Output of a DFT surrogate for possibly hypothetical materials (not simulated directly).

Formula & Symmetry & System & Method & Remark & (+/0) CTL above the VBM [eV] \\
\hline
orthorhombic Ti3S3N2 & Cmcm, #63 & missing sulfur atom (VS) & ML-HSE06 hybrid DFT & further charges may be stable & 1.18 \\